# Machine-learning estimates for real and hypothetical materials

When Zn2SbSe (R3m) is calculated with ML-r²SCAN, the interband contribution to ε_2 at 2 eV is 5.59.

When tetragonal Ti3Ir4Rh (P4/mmm, tetragonal) is calculated with ML-r²SCAN, the interband contribution to ε_2 at 2 eV is 33.0.

When cubic PtTlSb (F-43m, cubic) is calculated with ML-r²SCAN, the interband contribution to ε_2 at 2 eV is 21.2.

When tetragonal AcScAg4 (P4/mmm, tetragonal) is calculated with ML-r²SCAN, the interband contribution to ε_2 at 2 eV is 16.5.

When Sr2Ca4Nb12Ge3W9 (P-4m2) is calculated with ML-r²SCAN, the interband contribution to ε_2 at 2 eV is 18.8.

We ran ML-r²SCAN on tetragonal Au4PdY2Sb (I4/mmm, tetragonal) and found that its interband contribution to ε_2 at 2 eV is 17.4.

When hexagonal Sc2RhGa3 (P6_3/mmc, hexagonal) is calculated with ML-r²SCAN, the interband contribution to ε_2 at 2 eV is 22.1.

We ran ML-r²SCAN on tetragonal Mg3NbCu2 (P4/mmm, tetragonal) and found that its interband contribution to ε_2 at 2 eV is 19.0.

We ran ML-r²SCAN on rhombohedral Sc8GeAs3Te4 (R-3m, rhombohedral) and found that its interband contribution to ε_2 at 2 eV is 10.2.

We ran ML-r²SCAN on orthorhombic Sc3Al2In4Se12 (Ima2, orthorhombic) and found that its interband contribution to ε_2 at 2 eV is 1.83.

When SrMg3Zr9As13Au (Pnma) is calculated with ML-r²SCAN, the interband contribution to ε_2 at 2 eV is 12.9.

When cubic Mg9Ga9Cu6Ni2Au6 (F-43m, cubic) is calculated with ML-r²SCAN, the interband contribution to ε_2 at 2 eV is 9.8.

When orthorhombic Y6AgGa2 (Immm, orthorhombic) is calculated with ML-r²SCAN, the interband contribution to ε_2 at 2 eV is 15.0.

When orthorhombic AgPSe (Pnma, orthorhombic) is calculated with ML-r²SCAN, the interband contribution to ε_2 at 2 eV is 4.45.

We ran ML-r²SCAN on tetragonal Sc4Ni3Ru (P4/mmm, tetragonal) and found that its interband contribution to ε_2 at 2 eV is 8.5.

We ran ML-r²SCAN on monoclinic Hf4Sc8Zn7In (C2/m, monoclinic) and found that its interband contribution to ε_2 at 2 eV is 20.6.